Machine-learning estimates, not calculations

According to ML-predicted r²SCAN+rVV10, the TaAs (103) (I41md)/Ga2O3 (01-12) (R-3c) interface (remark: this method failed a lab check: work of separation) has a separation work of 1 J/m^2.
At the ML-predicted r²SCAN+rVV10 level, the Sb (0001) (R-3m)/RbHoSe2 (0001) (R-3m) interface (remark: this method failed a lab check: work of separation) shows a separation work of 0.2 J/m^2.
At the ML-predicted r²SCAN+rVV10 level, Im-3m Fe(100) on P21/m ZrTe3(001) shows a separation work of 1.9 J/m^2.
According to ML-predicted r²SCAN+rVV10, the Zn (0001) (P63/mmc)/NaTmS2 (10-14) (R-3m) interface (remark: this method failed a lab check: work of separation) has a separation work of 0.8 J/m^2.
According to ML-predicted r²SCAN+rVV10, the TiO2 (100) (P42/mnm)/LaAlO3 (10-14) (R-3c) interface has a separation work of 2.4 J/m^2.
According to ML-predicted r²SCAN+rVV10, the Ti3Al (0001) (P63/mmc)/BiO2 (100) (C2/c) interface (remark: this method failed a lab check: work of separation) has a separation work of 6.7 J/m^2.
According to ML-predicted r²SCAN+rVV10, the BaAg5 (0001) (P6/mmm)/Ti (0001) (P63/mmc) interface has a separation work of 3.1 J/m^2.
According to ML-predicted r²SCAN+rVV10, Fm-3m PtIn2(111) on Fm-3m Co2MnGe(110) has a separation work of 2.2 J/m^2.
According to ML-predicted r²SCAN+rVV10, I4/mmm Sr4As2O(001) on Fm-3m BaO(100) has a separation work of 0.7 J/m^2.
At the ML-predicted r²SCAN+rVV10 level, the ZrSi2 (001) (Cmcm)/BN (110) (F-43m) interface (remark: this method failed a lab check: work of separation) shows a separation work of 1.3 J/m^2.
According to ML-predicted r²SCAN+rVV10, the NbAs (001) (I41md)/Au (110) (Fm-3m) interface has a separation work of 3.4 J/m^2.
At the ML-predicted r²SCAN+rVV10 level, the PtGe2 (110) (Pnnm)/Au (100) (Fm-3m) interface shows a separation work of 2 J/m^2.
According to ML-predicted r²SCAN+rVV10, the Nb3B2 (111) (P4/mbm)/Ta2N (11-2-1) (P-31m) interface has a separation work of 5.1 J/m^2.
According to ML-predicted r²SCAN+rVV10, the Bi2MgO6 (101) (P42/mnm)/TiS2 (0001) (P-3m1) interface has a separation work of 0.5 J/m^2.
According to ML-predicted r²SCAN+rVV10, P4/nmm ZrSiS(001) on Fm-3m TaC(100) has a separation work of 0.8 J/m^2.
At the ML-predicted r²SCAN+rVV10 level, the MgNb2O6 (100) (Pbcn)/InF3 (01-12) (R-3c) interface shows a separation work of 1 J/m^2.
According to ML-predicted r²SCAN+rVV10, the TiAl3 (101) (I4/mmm)/YSi2 (103) (I41/amd) interface has a separation work of 2.6 J/m^2.
At the ML-predicted r²SCAN+rVV10 level, P4/nmm LaOF(100) on I-42d ZnSnAs2(110) shows a separation work of 1.2 J/m^2.
At the ML-predicted r²SCAN+rVV10 level, P4/mbm V3B2(100) on R-3 La4Ti3O12(01-12) (remark: this method failed a lab check: work of separation) shows a separation work of 2.4 J/m^2.
According to ML-predicted r²SCAN+rVV10, the NdZn (111) (Pm-3m)/PrMg2 (111) (Fd-3m) interface has a separation work of 2.1 J/m^2.
At the ML-predicted r²SCAN+rVV10 level, I4/mmm In(101) on P-3m1 SiTe2(10-10) shows a separation work of 0.7 J/m^2.
According to ML-predicted r²SCAN+rVV10, the BaZnF4 (010) (Cmc21)/Nd2O2Te (103) (I4/mmm) interface has a separation work of 0.7 J/m^2.
At the ML-predicted r²SCAN+rVV10 level, the HfRu (111) (Pm-3m)/Hf (10-11) (P63/mmc) interface shows a separation work of 4.8 J/m^2.
At the ML-predicted r²SCAN+rVV10 level, the Ru (0001) (P63/mmc)/BaSe (100) (Fm-3m) interface (remark: this method failed a lab check: work of separation) shows a separation work of 1.2 J/m^2.
According to ML-predicted r²SCAN+rVV10, the In (001) (I4/mmm)/Mg (10-11) (P63/mmc) interface has a separation work of 1.3 J/m^2.
According to ML-predicted r²SCAN+rVV10, the NiAs (10-10) (P63/mmc)/Rh (110) (Fm-3m) interface has a separation work of 3.5 J/m^2.
According to ML-predicted r²SCAN+rVV10, the YRh2 (110) (Fd-3m)/BaZrO3 (110) (Pm-3m) interface (remark: this method failed a lab check: work of separation) has a separation work of 1.9 J/m^2.
According to ML-predicted r²SCAN+rVV10, Hf(0001) on BN(110) (zinc blende structure) (remark: this method failed its lab check) has an ideal work of separation (W_sep) of 2.8 J/m^2.
At the ML-predicted r²SCAN+rVV10 level, the In (110) (I4/mmm)/ZrIr3 (111) (Pm-3m) interface shows a separation work of 3 J/m^2.
At the ML-predicted r²SCAN+rVV10 level, P-43m Cu3TaSe4(110) on Pnma LaFeO3(100) shows a separation work of 0.8 J/m^2.
At the ML-predicted r²SCAN+rVV10 level, the Ti2O3 (0001) (R-3c)/LaPd3 (111) (Pm-3m) interface shows a separation work of 2 J/m^2.
According to ML-predicted r²SCAN+rVV10, the NiSi2 (110) (Fm-3m)/IrF3 (01-12) (R-3c) interface (remark: this method failed a lab check: work of separation) has a separation work of 1.4 J/m^2.